# Machine-learning estimates for materials that may not exist

With ML-r²SCAN+rVV10, we obtain for BiGa2Se4 (P4/nnc, #126) a highest phonon frequency of 292 cm-1.
With ML-r²SCAN+rVV10, we obtain for BaCd2ZnSe4 (I-4, #82) a highest phonon frequency of 227 cm-1.
With ML-r²SCAN+U, we obtain for RbNaPbTiO4 (Amm2, #38) a highest phonon frequency of 849 cm-1.
Calculations on YSc2Bi3Te9 (P21) with ML-r2SCAN yield a highest phonon frequency of 225 cm-1.
Calculations on BeCu3Ge8O12 (Pnma, #62) with ML-r2SCAN yield a highest phonon frequency of 882 cm-1.
With ML-r2SCAN, we obtain for Mg2NbAlGa2O9 (I4/m) a highest phonon frequency of 841 cm-1.
With ML-r²SCAN+U, we obtain for YScO3 (Pnma) a highest phonon frequency of 703 cm-1.
Calculations on NiIr4PdO8 (Fd-3m, #227) with ML-r²SCAN+U yield a highest phonon frequency of 657 cm-1.
With ML-r²SCAN+U, we obtain for Sr2BiHgO6 (P21/c) a highest phonon frequency of 614 cm-1.
Calculations on sodium selenide (Fm-3m, #225) with ML-r²SCAN+rVV10 yield a highest phonon frequency of 232 cm-1.
With ML-r²SCAN+U, we obtain for Mn2(PO4)Cl (Pna21) a highest phonon frequency of 1153 cm-1.
Calculations on Ba3In2P4 (C2/c, #15) with ML-r2SCAN yield a highest phonon frequency of 324 cm-1.